Machine-learning estimates, not calculations

Formula; Functional; Remark; Interface separation energy [J/m²]
ditantalum nitride (0001)/thorium(111) junction; surrogate r2SCAN+rVV10; -; 3.5
germanium monosulfide (001)/rubidium telluride (110) junction; surrogate r2SCAN+rVV10; -; 0.43
BaNb7O9(001)/lead selenide (110) junction; surrogate r2SCAN+rVV10; this method failed a lab check: work of separation; 0.82
P-6m2 MoP(10-11) on F-43m ScPdSb(110); surrogate r2SCAN+rVV10; this method failed a lab check: work of separation; 2.58
erbium(10-10)/yttrium orthoaluminate (001) junction; surrogate r2SCAN+rVV10; this method failed a lab check: work of separation; 2.43
niobium monoboride (001)/Ta4N5(100) junction; surrogate r2SCAN+rVV10; -; 3.22
cubic germanium telluride (100)/cuprous chromite (1-102) junction; surrogate r2SCAN+rVV10; -; 0.71
thorium oxytelluride (001)/RbAgO(110) junction; surrogate r2SCAN+rVV10; -; 0.31
Pnma Pd3B(010) on Ibam V6Si5(010); surrogate r2SCAN+rVV10; -; 3.7
HfMo2(111)/lithium(100) junction; surrogate r2SCAN+rVV10; -; 2.47
P63/mmc Sm(0001) on I-42m Cu2CdSiTe4(001); surrogate r2SCAN+rVV10; this method failed a lab check: work of separation; 1.82